Crystal & Space group & System & Theory & Remark & Result \\
\hline
Sr3ScIrO6 & P-3 & at 300 K & ML-DFT (r2SCAN) & - & isochoric heat capacity 2.45 MJ/(m³ K) \\
Sr-terminated strontium hafnate (010) (orthorhombic perovskite structure) with a cerium(001) overlayer & - & - & ML-r²SCAN+rVV10 & this method failed a lab check & contact angle 95 degrees \\